Values estimated by a neural network for known or invented materials

ML-HSE06 + spin-orbit coupling predicts that In0.3125Ga0.6875P/In0.0625Ga0.9375P0.625Sb0.375 on GaP(110) (remark: this method failed a lab check) has a conduction band offset (In0.0625Ga0.9375P0.625Sb0.375 relative to In0.3125Ga0.6875P) of -0.21 eV.